# ML estimates for known or invented materials

crystal, functional, remark, result
BaZrO3/Ba0.5Pb0.5Sn0.25Ti0.75O3 on BaZrO3(001), an ML model of a dielectric-dependent hybrid + SOC, this method failed a lab check, valence band offset (BaZrO3 relative to Ba0.5Pb0.5Sn0.25Ti0.75O3) -0.71 eV
LaScO3/KSb0.75Ta0.25O3 heterojunction on a (001) BiScO3 substrate, an ML model of a dielectric-dependent hybrid + SOC, this method failed a lab check, valence band offset (LaScO3 relative to KTa0.25Sb0.75O3) 0.36 eV
Ba0.5Sr0.5TiO3/Sr0.5Pb0.5TiO3 on K0.5Ag0.5NbO3(001), an ML model of a dielectric-dependent hybrid + SOC, this method failed a lab check, valence band offset (Ba0.5Sr0.5TiO3 relative to Sr0.5Pb0.5TiO3) -0.73 eV
Bi0.5Y0.5InO3/SrGeO3 heterojunction on a (001) La0.5Y0.5ScO3 substrate, an ML model of a dielectric-dependent hybrid + SOC, this method failed a lab check, valence band offset (Y0.5Bi0.5InO3 relative to SrGeO3) 0.68 eV